{"compound": "Ba2YInSe5(100)", "space_group": "Cmc21", "system": "from the bulk band edges", "method": "ML-HSE06", "VBM depth below vacuum [eV]": 5.27}
{"compound": "Mg2GaNbP4(110)", "space_group": "I-4", "method": "an ML model of the study of adsorption in HSE06+D4 (starting from r2SCAN's structures)", "HSE06-D4 Ead of S [eV]": -1.14}
{"compound": "tetraindium tritelluride", "space_group": "R-3m", "method": "ML-r2SCAN", "shear modulus μ [GPa]": 17.1}
{"compound": "Bi4O7", "space_group": "P-1", "system": "F on O's site", "method": "ML-r2SCAN with HSE06 band edges", "remark": "further charges may be stable", "donor level (0/+) above Ev [eV]": 1.84}
{"compound": "CsNbB2O6", "space_group": "Pmn21", "system": "W_Nb", "method": "ML-r2SCAN with HSE06 band edges", "remark": "further charges may be stable", "acceptor level (-/0) above Ev [eV]": 4.33}
{"compound": "cesium strontium iodide", "space_group": "Pm-3m", "method": "ML-r2SCAN+rVV10", "hole effective mass mh* [mₑ]": 1.48}
{"compound": "GaN channel with an a-Sn0.8Lu0.2O1.9 dielectric", "method": "ML-r2SCAN with hybrid band edges", "remark": "a learned potential made the glass; this method failed a lab check", "conduction band offset (barrier for electrons) [eV]": -0.90}
{"compound": "crystalline Co/a-HfO2", "method": "ML-r2SCAN", "remark": "a learned potential made the glass", "unrelaxed work of adhesion [J m-2]": 1.74}
{"compound": "Sr3Sn2O7", "space_group": "I4/mmm", "method": "ML-PBE0", "remark": "without LO-TO splitting", "highest optical phonon frequency at Γ [cm^-1]": 748}
{"compound": "ML ZrS3/Bi(01-12)", "method": "ML-r2SCAN+rVV10 with HSE06 band edges", "remark": "this method failed a lab check", "Schottky barrier Φn [eV]": 0.11}
{"compound": "Pb0.5Sr0.5TiO3/PbHfO3 interface grown on LaScO3(001)", "method": "an ML model of a dielectric-dependent hybrid + spin-orbit coupling", "remark": "this method failed a lab check", "conduction-band edge of PbHfO3 above that of Sr0.5Pb0.5TiO3 [eV]": 0.64}
{"compound": "Sm2Se2S2O11", "space_group": "C2/m", "method": "ML-r2SCANh", "εs": 7.6}
{"compound": "Sc2FeHfO6", "space_group": "R-3", "system": "(02-21) surface", "method": "ML-r2SCAN+U", "surface energy γ [J m-2]": 1.25}
{"compound": "Li2Ca2RaO4", "space_group": "P-3m1", "method": "ML-r2SCAN+rVV10", "bulk modulus [GPa]": 92}
{"compound": "Rb2UO2Cl4", "space_group": "I4/mmm", "method": "ML-r2SCAN+rVV10", "formation energy from the elements [eV per atom]": -2.53}
{"compound": "amorphous Zr75La13Nb12 oxide", "method": "ML-r2SCAN+rVV10", "remark": "a learned potential made the glass", "density [g/cm^3]": 5.55}